Estimates, from a fitted model

For each compound: ML-estimated Debye temperature [kelvins]; ML-estimated bulk modulus [gigapascals]
SnTe$_2$ = 150 29.0
SmAl8P2 = 410 79
Na$_{0.6}$K$_{0.4}$ReO$_4$ = 230 24.1
Cs$_6$Hf$_2$Pd$_9$S$_{16}$ = 170 24.7
Mo$_5$Co$_{21}$Sb$_4$ = 360 194
Ge$_{0.94}$Si$_{0.06}$O$_2$ (space group P3$_2$21) = 370 46.6
Nb$_3$Sn$_{0.22}$Rh$_{0.78}$ (space group Pm$\bar{3}$n) = 340 212
PrInCu = 240 68